Estimated by a model fitted to DFT

P4/mbm Nb3Si2(100) on I4/mmm RbAgO(110) / ML-predicted r²SCAN+rVV10 (remark: this method failed a lab check: work of separation) / work of separation 1.7 J/m²
α-Li2O(111) on cubic CoCr2O4(110) / ML-predicted r²SCAN+rVV10 / work of separation 1.1 J/m²
Im-3m Ta(110) on Fm-3m SrS(100) / ML-predicted r²SCAN+rVV10 (remark: this method failed a lab check: work of separation) / work of separation 1.2 J/m²
Pmmn Cu3Ge(001) on R-3c GaBO3(10-11) / ML-predicted r²SCAN+rVV10 (remark: this method failed a lab check: work of separation) / work of separation 0.7 J/m²
cubic TiN(100) on hexagonal Pd2Ge(10-10) / ML-predicted r²SCAN+rVV10 / work of separation 1.9 J/m²
cubic LaZn(100) on hexagonal TiSe(10-10) / ML-predicted r²SCAN+rVV10 / work of separation 1.6 J/m²
hexagonal Cd(0001) on hexagonal NaO(0001) / ML-predicted r²SCAN+rVV10 (remark: this method failed a lab check: work of separation) / work of separation 0.4 J/m²
trigonal IrGe4(0001) on trigonal BaMg2Sb2(0001) / ML-predicted r²SCAN+rVV10 (remark: this method failed a lab check: work of separation) / work of separation 1.1 J/m²
hexagonal close-packed Lu(0001) on stannite-type Cu2CdSnTe4(101) / ML-predicted r²SCAN+rVV10 (remark: this method failed a lab check: work of separation) / work of separation 2.6 J/m²
cubic TiC(100) on cubic LaTe(100) / ML-predicted r²SCAN+rVV10 / work of separation 1.4 J/m²
cubic TiC(100) on tetragonal Pt3Ge(211) / ML-predicted r²SCAN+rVV10 / work of separation 2.9 J/m²
face-centered cubic Th(100) on cubic Mo3Ga(110) / ML-predicted r²SCAN+rVV10 / work of separation 3.8 J/m²
P42/mnm SnO2(110) on P-3m1 AgScSe2(10-10) / ML-predicted r²SCAN+rVV10 / work of separation 1.7 J/m²
Pm-3n W(110) on C2/m TaAs2(20-1) / ML-predicted r²SCAN+rVV10 / work of separation 3.6 J/m²
body-centered cubic V(110) on hexagonal K3Sb(0001) / ML-predicted r²SCAN+rVV10 (remark: this method failed a lab check: work of separation) / work of separation 0.9 J/m²
orthorhombic RuB2(110) on cubic HfC(100) / ML-predicted r²SCAN+rVV10 / work of separation 3.2 J/m²
orthorhombic AuSn4(010) on cubic LaZn(111) / ML-predicted r²SCAN+rVV10 / work of separation 2.3 J/m²
I4/mcm Mo5Si3(110) on Fm-3m K2Se(111) / ML-predicted r²SCAN+rVV10 (remark: this method failed a lab check: work of separation) / work of separation 0.5 J/m²
α-Ti3SiC2(0001) on rhombohedral RbLuS2(0001) / ML-predicted r²SCAN+rVV10 (remark: this method failed a lab check: work of separation) / work of separation 0.6 J/m²
hexagonal LaZn5(0001) on trigonal SrMg2Bi2(0001) / ML-predicted r²SCAN+rVV10 (remark: this method failed a lab check: work of separation) / work of separation 1.4 J/m²
Pm-3m PdCu3(110) on Imma BaAg2(121) / ML-predicted r²SCAN+rVV10 / work of separation 2.3 J/m²
Im-3m K(111) on P4/nmm NdSF(001) / ML-predicted r²SCAN+rVV10 (remark: this method failed a lab check: work of separation) / work of separation 0.7 J/m²
orthorhombic V3B4(110) on cubic HfN(100) / ML-predicted r²SCAN+rVV10 / work of separation 2.8 J/m²
P63mc CdS(10-10) on P4/nmm Bi2OS2(001) / ML-predicted r²SCAN+rVV10 / work of separation 0.4 J/m²
tetragonal TiAl(110) on body-centered cubic V(110) / ML-predicted r²SCAN+rVV10 / work of separation 4 J/m²
orthorhombic WP2(010) on trigonal SiTe2(0001) / ML-predicted r²SCAN+rVV10 / work of separation 0.3 J/m²
CrB-type NiB(010) on hexagonal ScB2(11-20) / ML-predicted r²SCAN+rVV10 / work of separation 3.3 J/m²
hexagonal Ti(0001) on orthorhombic NiGe(011) / ML-predicted r²SCAN+rVV10 / work of separation 3.8 J/m²
Mo(110)/KCl(110) interface / ML-predicted r²SCAN+rVV10 (remark: this method failed a lab check: a work of adhesion's change between two substrates) / work of separation 0.6 J/m²
B2 NdCd(100) on hexagonal WC(10-11) / ML-predicted r²SCAN+rVV10 / work of separation 3.5 J/m²
Hf(0001)/BiOCl(001) interface / ML-predicted r²SCAN+rVV10 (remark: this method failed a lab check: a work of adhesion's change between two substrates) / work of separation 1.8 J/m²
Sr(001) on Li2O(111) (antifluorite structure) / ML-predicted r²SCAN+rVV10 (remark: this method failed a lab check: a work of adhesion's change between two substrates) / work of separation 0.3 J/m²